ML-r2SCAN meta-GGA gives orthorhombic CaSiPoO4 (space group #31) a phonon contribution to the Helmholtz free energy (T = 200 K) of 57.2 meV/atom.
ML-r2SCAN+rVV10 predicts that the (021) surface of Nd2TiVO6 (space group P21/c) has an occupied surface-state level above the bulk VBM of 0.178 eV.
ML-r2SCAN+U gives monoclinic Y2BaMnO6 (space group #14) a transverse sound velocity of 3.38 km/s.
ML-HSE06 hybrid DFT predicts that triclinic Sr3NiAg3BO7 (space group #2) has a predicted direct band gap of 2.68 eV.